Predictions of a model fitted to DFT for materials that may not exist.

When Co5Si2C3 (No. 166) is calculated with ML-r2SCAN meta-GGA, the width of the hyperbolic region is 0.000 eV. We ran ML-r2SCAN meta-GGA on Rb2CuMnF6 (I4/mmm) and found that its ab-plane effective electron mass is 1.95 m0. When Li3(PbO3)(OH) (No. 11) is calculated with ML-r2SCAN+rVV10, the hole DOS effective mass is 5.2 m0. We ran ML-DD-r2SCANH with spin-orbit coupling on CoZnO2 (I-42d) and found that its DD-r2SCANH minimum direct gap minus fundamental gap is 0.015 eV.